Estimated by a model fitted to DFT

ML-r²SCAN+rVV10 run on film of P-3m1 Ti2O(0001) on R-3c Cr2O3(0001) (remark: this method failed a lab check: work of separation) finished: work of separation = 4.09 J/m²
ML-r²SCAN+rVV10 run on film of P4/mmm MnAl(001) on P63mc GaN(10-10) (remark: this method failed a lab check: work of separation) finished: work of separation = 2.52 J/m²
ML-r²SCAN+rVV10 run on P-6m2 WC(10-10) on Im-3m Li(110) finished: work of separation = 2.81 J/m²
ML-r²SCAN+rVV10 run on film of P63/m Si3N4(0001) on Fm-3m BaF2(111) finished: work of separation = 2.14 J/m²